Surrogate-model predictions

[ML-predicted r²SCAN+rVV10] PdAs2(100)/Pt2B(0001): ideal work of separation = 2.6 J/m2
[ML-predicted r²SCAN+rVV10] Ta2Se(001)/ZnWO4(010) (remark: this method failed a lab check: work of separation): ideal work of separation = 0.5 J/m2
[ML-predicted r²SCAN+rVV10] CoAl(110) on CoSi2(111) (fluorite structure) (remark: this method has passed no lab check, and failed one on pairs that react): ideal work of separation = 3.7 J/m2
[ML-predicted r²SCAN+rVV10] Ba2OTe(001)/CaTiO3(010): ideal work of separation = 0.6 J/m2
[ML-predicted r²SCAN+rVV10] La2BiO2(103)/CaGa2As2(11-20) (remark: this method failed a lab check: work of separation): ideal work of separation = 1 J/m2
[ML-predicted r²SCAN+rVV10] HoTl(100)/CuRhO2(01-12) (remark: this method failed a lab check: work of separation): ideal work of separation = 3.9 J/m2
[ML-predicted r²SCAN+rVV10] Ta2C(10-10)/Se(10-10) (remark: this method failed a lab check: work of separation): ideal work of separation = 5 J/m2
[ML-predicted r²SCAN+rVV10] ScSe(100)/Sb2Te3(0001) (remark: this method failed a lab check: work of separation): ideal work of separation = 0.6 J/m2
[ML-predicted r²SCAN+rVV10] P63/mmc Tb(10-10) on R-3m B13C2(01-15): ideal work of separation = 4.6 J/m2
[ML-predicted r²SCAN+rVV10] RhTe(10-10)/Mg2Ge(110) (remark: this method failed a lab check: work of separation): ideal work of separation = 1 J/m2
[ML-predicted r²SCAN+rVV10] Ca(111) deposited on LiGaO2(100) (remark: this method failed a lab check: a work of adhesion's change between two substrates): ideal work of separation = 2.3 J/m2
[ML-predicted r²SCAN+rVV10] Cu6Sn5(110)/Ru2Si(001): ideal work of separation = 3 J/m2
[ML-predicted r²SCAN+rVV10] W2C(010)/MgCu2(110): ideal work of separation = 3.8 J/m2
[ML-predicted r²SCAN+rVV10] cubic La(100)/Nb4N5(100): ideal work of separation = 3.3 J/m2
[ML-predicted r²SCAN+rVV10] TbHg(110)/NdPt2(100): ideal work of separation = 2.9 J/m2
[ML-predicted r²SCAN+rVV10] Co2MnSn(100)/HfB2(10-11): ideal work of separation = 4.4 J/m2
[ML-predicted r²SCAN+rVV10] triclinic HfZrO4(001) [baddeleyite (001)]/Zr3GeO8(001): ideal work of separation = 3.3 J/m2
[ML-predicted r²SCAN+rVV10] InTe(100)/Ba3Nb2O8(0001) (remark: this method failed a lab check: work of separation): ideal work of separation = 0.3 J/m2
[ML-predicted r²SCAN+rVV10] I4/mcm Cr5B3(101) on R-3c LaCuO3(01-12): ideal work of separation = 5.7 J/m2
[ML-predicted r²SCAN+rVV10] Mg(0001) deposited on diamond-type C(001) (remark: this method failed its lab check): ideal work of separation = 2.4 J/m2
[ML-predicted r²SCAN+rVV10] PrHg(110)/Na2Se(110) (remark: this method failed a lab check: work of separation): ideal work of separation = 0.8 J/m2
[ML-predicted r²SCAN+rVV10] ThTe(110)/TmIn3(100): ideal work of separation = 1.6 J/m2
[ML-predicted r²SCAN+rVV10] V6C5(0001)/LiGa(111): ideal work of separation = 2.3 J/m2
[ML-predicted r²SCAN+rVV10] Ni3Sn4(001)/Zr2InN(0001): ideal work of separation = 3.8 J/m2